Approximate values: calculated results with some random noise added.

In the approximate DFT (r2SCAN) description of interstitial copper at the interface of GaP grown on (001)-oriented silicon (incorporated dose: 0.84x10^14 at/cm2), the E_seg (from bulk Si) is 0.0 eV.
This section concerns W migration by the vacancy mechanism in ZrN (Fm-3m, rock-salt, on Zr's site, paired with a vacancy of Zr) (remark: The lowest form has the vacancy as far from the guest as the definition allows, so they may repel, and be kept together only by the definition), whose migration barrier for 3D diffusion in approximate DFT (r2SCAN) is 3.97 eV.
The entry for the Si/Si0.75Ge0.25(001) heterojunction with Cu incorporated interstitially at the interface (incorporated dose: 1.66x10^14 at/cm2) (remark: the alloy is an ordered stand-in) records the approximate hybrid DFT (HSE06) segregation energy E_seg from the Si0.75Ge0.25 interior as about -0.07 eV.
Going by approximate r²SCAN+rVV10, the work of interfacial separation for the NbIr3(100)/LiI(100) interface (remark: this method failed a lab check: work of separation) should be about 0.5 J/m^2.
The segregation energy E_seg from the GaAs interior for a substitutional B impurity (Al or Ga site) at the AlAs/GaAs(001) interface (incorporated dose: 1.56x10^14 at/cm2), according to approximate hybrid DFT (HSE06), is about 0.01 eV.
The (1-/0) acceptor level above the valence band that approximate DFT (r2SCAN) assigns to B on Si's site next to interstitial H in 4H-SiC (P63mc) is about 2.16 eV.
